- Sn3Ti/hafnium oxide: ML-DFT-r2SCAN (remark: a learned potential made the glass) work of separation W_sep without relaxation 1.02 J/m^2
- crystalline Sn3HfC4/alumina, with 7 O/nm² at the interface: ML-DFT-r2SCAN (remark: a learned potential made the glass) work of separation W_sep without relaxation 1.83 J/m^2
- crystalline RuC on amorphous ZrO2: ML-DFT-r2SCAN (remark: a learned potential made the glass) work of separation W_sep without relaxation 1.98 J/m^2
- crystalline TaTiC2 on amorphous Al2O3: ML-DFT-r2SCAN (remark: a learned potential made the glass) work of separation W_sep without relaxation 1.22 J/m^2
- Pt3Ru/alumina, with 2 O/nm² at the interface: ML-DFT-r2SCAN (remark: a learned potential made the glass) work of separation W_sep without relaxation 1.60 J/m^2
- largely disordered zinc/alumina, with 2 O/nm² at the interface: ML-DFT-r2SCAN (remark: a learned potential made the glass) work of separation W_sep without relaxation 1.91 J/m^2
- crystalline Pd3ZrN4/silica: ML-DFT-r2SCAN (remark: a learned potential made the glass) work of separation W_sep without relaxation 0.78 J/m^2
- crystalline ZnN on amorphous ZrO2: ML-DFT-r2SCAN (remark: a learned potential made the glass) work of separation W_sep without relaxation 1.85 J/m^2
- Mo3Pd on amorphous HfO2: ML-DFT-r2SCAN (remark: a learned potential made the glass) work of separation W_sep without relaxation 2.21 J/m^2
- Nb3Ti/hafnium oxide: ML-DFT-r2SCAN (remark: a learned potential made the glass) work of separation W_sep without relaxation 3.40 J/m^2
- crystalline MoNbN2/zirconia, with 2 O/nm² at the interface: ML-DFT-r2SCAN (remark: a learned potential made the glass) work of separation W_sep without relaxation 3.71 J/m^2
- CoCa/hafnium oxide: ML-DFT-r2SCAN (remark: a learned potential made the glass) work of separation W_sep without relaxation 2.54 J/m^2
- Au3Hf/hafnium silicate: ML-DFT-r2SCAN (remark: a learned potential made the glass) work of separation W_sep without relaxation 1.13 J/m^2
- FeRu/alumina: ML-DFT-r2SCAN (remark: a learned potential made the glass) work of separation W_sep without relaxation 1.60 J/m^2
- Zn3Hf/zirconia: ML-DFT-r2SCAN (remark: a learned potential made the glass) work of separation W_sep without relaxation 1.81 J/m^2
- largely disordered AlCa/hafnium silicate: ML-DFT-r2SCAN (remark: a learned potential made the glass) work of separation W_sep without relaxation 2.51 J/m^2
- crystalline Tc3AlC4/alumina: ML-DFT-r2SCAN (remark: a learned potential made the glass) work of separation W_sep without relaxation 1.51 J/m^2
- InSi3/hafnium oxide: ML-DFT-r2SCAN (remark: a learned potential made the glass) work of separation W_sep without relaxation 1.45 J/m^2
- YOs/zirconia: ML-DFT-r2SCAN (remark: a learned potential made the glass) work of separation W_sep without relaxation 3.68 J/m^2
- largely disordered Al3Hf/zirconia: ML-DFT-r2SCAN (remark: a learned potential made the glass) work of separation W_sep without relaxation 2.52 J/m^2
- crystalline Rh3Pt/hafnium oxide: ML-DFT-r2SCAN (remark: a learned potential made the glass) work of separation W_sep without relaxation 1.35 J/m^2
- Ag3Nb/hafnium oxide: ML-DFT-r2SCAN (remark: a learned potential made the glass) work of separation W_sep without relaxation 0.70 J/m^2
- Mo3Lu on amorphous Al2O3: ML-DFT-r2SCAN (remark: a learned potential made the glass) work of separation W_sep without relaxation 2.92 J/m^2
- Re3Hf/alumina: ML-DFT-r2SCAN (remark: a learned potential made the glass) work of separation W_sep without relaxation 3.04 J/m^2
- ScTi/hafnium silicate: ML-DFT-r2SCAN (remark: a learned potential made the glass) work of separation W_sep without relaxation 3.45 J/m^2
- CdIr/hafnium oxide: ML-DFT-r2SCAN (remark: a learned potential made the glass) work of separation W_sep without relaxation 0.88 J/m^2
- Nb3In/hafnium oxide: ML-DFT-r2SCAN (remark: a learned potential made the glass) work of separation W_sep without relaxation 1.45 J/m^2
- crystalline HfReC2/hafnium oxide, with 4.5 O/nm² at the interface: ML-DFT-r2SCAN (remark: a learned potential made the glass) work of separation W_sep without relaxation 3.40 J/m^2
- largely disordered W3Ir/zirconia: ML-DFT-r2SCAN (remark: a learned potential made the glass) work of separation W_sep without relaxation 3.39 J/m^2
- CrPb on amorphous Al2O3 with 7 O/nm² between them: ML-DFT-r2SCAN (remark: a learned potential made the glass) work of separation W_sep without relaxation 1.72 J/m^2
- TiV/silica: ML-DFT-r2SCAN (remark: a learned potential made the glass) work of separation W_sep without relaxation 3.12 J/m^2
- BeBi/alumina: ML-DFT-r2SCAN (remark: a learned potential made the glass) work of separation W_sep without relaxation 1.09 J/m^2